These calculated values have been blurred a little, so none is exact.

We consider vacancy-mediated Cl diffusion on the O sublattice in anatase O<sub>2</sub>Ti (I4<sub>1</sub>/amd, No. 141, 3+ charge state) (remark: The r2SCAN search in 96 sites also met a path whose top is at only about 1.5 eV), for which the approximate r²SCAN 3D migration energy barrier E<sub>m</sub> is 2.0 eV.
The ΔE<sub>v</sub> (HfSeS relative to MoS<sub>2</sub>) for the 2D heterostructure MoS<sub>2</sub>/HfSeS (remark: this method failed a lab check: barrier for holes), according to approximate r2SCAN+rVV10 with HSE06 band edges, is 0.46 eV.
System: the Sc<sub>Ti</sub>–V<sub>Sr</sub> pair in tetragonal O<sub>3</sub>SrTi (I4/mcm, No. 140) (remark: sensitive to the host's soft mode; the perfect host can distort, which the reference lacks; the host may rearrange around Sc_Ti–v_Sr(0)); functional: approximate HSE; metastable acceptor level (0/1−) below E<sub>c</sub>: 2.59 eV.
Result for the Ga<sub>Mg</sub>–V<sub>Mg</sub> pair in MgO (Fm-3m, No. 225), approximate r²SCAN level, double donor level (2+/1+) above E<sub>v</sub>: -0.1 eV.
With approximate HSE, the energy barrier for migration along [0 1 0] for vacancy-mediated Si diffusion on the Al sublattice in θ-Al<sub>2</sub>O<sub>3</sub> (C2/m, No. 12, 2- charge state) is 3.60 eV.
Density functional theory with approximate r²SCAN puts the per-defect segregation energy for a Ru (10-11) grain boundary with C at interstitial site 2 and N at interstitial site 3 at -1.29 eV.
For the transition level (0/2−) above E<sub>v</sub> of the F<sub>i</sub>–F<sub>i</sub> pair in GaInO<sub>4</sub>Zn (P2/m, No. 10, ordered alloy), approximate HSE yields 1.55 eV.
If you need the E<sub>bind</sub> (positive means attraction) for (V<sub>Si</sub>-H<sub>i</sub>)′′′ formed from V<sub>Si</sub>′′ + H<sub>i</sub>′ for the V<sub>Si</sub>–H<sub>i</sub> pair in zinc-blende GeSi (F-43m, No. 216, ordered alloy), approximate r²SCAN gives 1.57 eV.
With exchange and correlation described by approximate HSE06 + spin-orbit coupling, the ΔE<sub>c</sub> (GaAs relative to Al<sub>0.1875</sub>Ga<sub>0.8125</sub>As<sub>0.875</sub>P<sub>0.125</sub>) for the junction between Al<sub>0.1875</sub>Ga<sub>0.8125</sub>As<sub>0.875</sub>P<sub>0.125</sub> and GaAs, (001) orientation, at the in-plane lattice constant of GaAs is about 0.00 eV.
The approximate r²SCAN segregation energy relative to bulk silicon for S_Ge or S_Si at the Ge/Si(110) interface (areal density 0.8 × 10¹⁴ cm⁻²) is -0.2 eV.
Evaluating the 3D migration energy barrier E<sub>m</sub> for Pt migration by the interstitial mechanism in GaAs (F-43m, zinc-blende, charge 0) with approximate r²SCAN gives 0.93 eV.
Q: What is the approximate HSE segregation energy relative to bulk silicon for C in place of Si at the interface of GaP on Si(001) (1.69×10¹⁴ per cm²)? A: about -0.4 eV.
For Sb incorporated on the P sublattice at the In<sub>0.5</sub>Al<sub>0.5</sub>P-on-In<sub>0.5</sub>Ga<sub>0.5</sub>P(001) interface (areal density 0.78 × 10¹⁴ cm⁻²), the segregation energy from bulk In<sub>0.5</sub>Al<sub>0.5</sub>P at the approximate r²SCAN level of theory is about -0.23 eV.
